Estimates, from a fitted model

# ML-estimated C33 [gigapascals]; ML-estimated bulk modulus [gigapascals]
Ta₅V₂ is 270 190
GaNO₄ is 47 28
CrGe₂ [P6₂22] is 270 120
CsNiSbCl₆ is 30 16
Ca₅Sb₃O₁₂F is 210 110
LaCl₃O₁₂ is 56 38
Mn₀.₄Ni₀.₆Sb₂O₄ is 120 59
F₂ is 11 4.0
Cs₂Sb₂H₄As₂O₁₃ is 59 33